Estimated by a model fitted to DFT

According to ML-predicted HSE06, one Ni atom in an interstitial position immediately neighbouring C on the Ti sublattice in rutile TiO2 (remark: shallow levels aren't counted) has a (0/-1) level measured from the valence band maximum of 3.07 eV.

According to estimated HSE06, the first-neighbour pair formed by Si at a site normally held by C and the Cu_C substitutional defect in 4H-SiC (P63mc) (remark: shallow levels aren't counted) has a location of ε(-2/-3) above the valence band edge of 2.99 eV.

At the estimated HSE06 level, Cd on Hf's site next to W on Hf's site in o-HfO2 (Pca21) (remark: shallow levels aren't counted) shows a thermodynamic 0/-1 level above the valence band of 3.43 eV.

According to surrogate HSE06, the nearest-neighbour configuration of one B atom in place of a host Mo atom and In occupying one Mo site in bulk 2H-MoS2 (remark: shallow levels aren't counted) has a -2/-3 thermodynamic level (from VBM) of 1.05 eV.

At the ML-predicted HSE06 level, Al on Ga's site next to interstitial N in β-Ga2O3 (remark: shallow levels aren't counted) shows a (+3/+2) level measured from the valence band maximum of 0.22 eV.

According to ML-HSE06, a N atom occupying an O site next to an O atom at an interstitial site in low quartz (SiO2) (remark: shallow levels aren't counted) has a ε(0/-1) − E_V of 3.78 eV.

At the ML-predicted HSE06 level, tellurium on the nitrogen site beside substitutional boron on the silicon sublattice in beta-Si3N4 (remark: shallow levels aren't counted) shows a +1/0 level relative to the VBM of 1.15 eV.

According to ML-HSE06, the Mo_Al-Zn_Al pair in rhombohedral LaAlO3 (remark: shallow levels aren't counted) has a +3/+2 level relative to the VBM of 0.18 eV.

According to ML-estimated HSE06, substitutional As on the N sublattice next to a Sc atom occupying an Al site in wurtzite AlN (P63mc) (remark: shallow levels aren't counted) has a transition level above valence band (+4/+3) of 0.08 eV.

At the ML-estimated HSE06 level, the As_Mg substitutional defect with substitutional N on the O site as its nearest neighbour in rock-salt MgO (remark: shallow levels aren't counted) shows a transition level above valence band (+2/+1) of 2.6 eV.

At the surrogate HSE06 level, a complex of a Na atom at an interstitial site and interstitial Na in bulk 2H-WSe2 (remark: shallow levels aren't counted) shows a transition level above valence band (+2/0) of 1.42 eV.

At the ML-predicted HSE06 level, the S_Ge-O_i complex in α-Ge (remark: shallow levels aren't counted) shows a location of ε(+1/0) above the valence band edge of 0.3 eV.

According to estimated HSE06, substitutional Fe on the Ti sublattice paired with a Si atom occupying a Sr site in tetragonal SrTiO3 (I4/mcm) (remark: shallow levels aren't counted) has a transition level above valence band (+2/+1) of 0.86 eV.

At the ML-HSE06 level, a nearest-neighbor pair of interstitial copper and silicon at an oxygen site in α-Al2O3 (remark: shallow levels aren't counted) shows a +6/+5 thermodynamic level (from VBM) of 1.23 eV.

At the ML-HSE06 level, the Au_Si-Ni_i complex in diamond cubic Si (remark: shallow levels aren't counted) shows a 0/-1 charge-state transition energy above the VBM of 0.61 eV.

At the ML-predicted HSE06 level, a complex of one Co atom in an interstitial position and Li at a site normally held by Hf at nearest-neighbour separation in HfZrO4 (Pc) (an ordered alloy) (remark: shallow levels aren't counted) shows an energy of the -1/-2 transition above the valence band top of 3.58 eV.

According to ML-predicted HSE06, As on O's site next to F on O's site in InGaZnO4 (P2/m) (an ordered alloy) (remark: shallow levels aren't counted) has a transition level above valence band (+4/+2) of 0.85 eV.

According to estimated HSE06, substitutional Lu on the Ge site adjacent to one H atom in an interstitial position in SiGe, ordered as zinc blende (the real alloy is random) (remark: shallow levels aren't counted) has a transition level for 0/-2 relative to the VBM of 1 eV.

According to ML-estimated HSE06, Cl at a site normally held by O and Mo on the Si sublattice on neighbouring sites in orthorhombic Si2N2O (remark: shallow levels aren't counted) has a ε(+1/0) referenced to the valence band edge of 3.58 eV.

According to ML-estimated HSE06, the nearest-neighbour pair of Mn substituting for Sn and a single Co interstitial in litharge-type SnO (remark: shallow levels aren't counted) has a E(+1/0) − E_VBM of 0.55 eV.

According to surrogate HSE06, one B atom in place of a host Ga atom next to an interstitial Cu atom in wurtzite GaN (P63mc) (remark: shallow levels aren't counted) has a transition level for +1/-1 relative to the VBM of 2.97 eV.

At the estimated HSE06 level, Ni on Si's site next to a vacancy of Si in HfSiO4 (I41/amd) (remark: shallow levels aren't counted) shows a ε(-3/-4) referenced to the valence band edge of 3.46 eV.

According to estimated HSE06, Ge on Ga's site next to Na on Ga's site in zinc-blende GaAs (remark: shallow levels aren't counted) has a transition level above valence band (0/-1) of 0.08 eV.

At the ML-HSE06 level, a nearest-neighbor pair of a titanium atom occupying a germanium site and strontium replacing a germanium atom in hexagonal GeO2 (remark: shallow levels aren't counted) shows a +1/0 level, VBM-referenced of 1.07 eV.